Estimates for ideal, clean interfaces

| Formula | Functional | Remark | Interfacial work of separation [J/m²] |
|---|---|---|---|
| Mo2C (111) covered by Ce (001) | surrogate r²SCAN+rVV10 | this method has passed no lab check, and failed one on pairs that react | 3.72 |
| cubic Fe4N (111) on top of orthorhombic SrSi6N8 (010) | surrogate r²SCAN+rVV10 | this method failed a lab check: work of separation | 3.18 |
| I4/mmm TiH2(112) on P-3m1 Ag2F(01-11) | surrogate r²SCAN+rVV10 | - | 2.3 |
| tetragonal TiAl (110) on top of orthorhombic CsPbBr3 (010) | surrogate r²SCAN+rVV10 | this method failed a lab check: work of separation | 0.98 |
| bcc Mo (110) on top of rhombohedral Ni3Se2 (10-11) | surrogate r²SCAN+rVV10 | - | 2.81 |
| Fm-3m Rb2PtCl6(111) on R-3m TlErS2(0001) | surrogate r²SCAN+rVV10 | - | 0.2 |
| SiO2 (100) [I-42d] on top of trigonal GaAsO4 (01-12) | surrogate r²SCAN+rVV10 | - | 2.24 |
| I41/a SrMoO4(001) on I4/mmm Ca4Sb2O(001) | surrogate r²SCAN+rVV10 | - | 0.49 |
| M-LiTa3O8 (110) on top of layered LiNbO2 (0001) | surrogate r²SCAN+rVV10 | - | 0.84 |
| Cu3Au-type PaIr3 (100) on top of trigonal La2O2S (01-11) | surrogate r²SCAN+rVV10 | this method failed a lab check: work of separation | 1.88 |
| cubic YMg (100) on top of orthorhombic Co2Si (001) | surrogate r²SCAN+rVV10 | - | 3.82 |
| cubic BP (110) on top of hexagonal CaP (10-10) | surrogate r²SCAN+rVV10 | - | 1.65 |
| I4/mmm In(110) on Pm-3m NdZn(110) | surrogate r²SCAN+rVV10 | - | 1.76 |
| cubic YMg (110) on top of orthorhombic YCuS2 (100) | surrogate r²SCAN+rVV10 | this method failed a lab check: work of separation | 1.29 |
| cubic KMgF3 (100) on top of tetragonal Cu2HgGeS4 (001) | surrogate r²SCAN+rVV10 | - | 0.43 |
| tetragonal Pd4Se (100) on top of cubic MgSe (100) | surrogate r²SCAN+rVV10 | this method failed a lab check: work of separation | 1.62 |